Neural-network predictions for known or invented materials (not first-principles results)

ML-DFT (r2SCAN) gives a single Sc ↔ Bi site swap in BiSc6Se3 (P21/m) (charge: 0) an antisite pair formation energy (nearby sites) of 2.10 eV.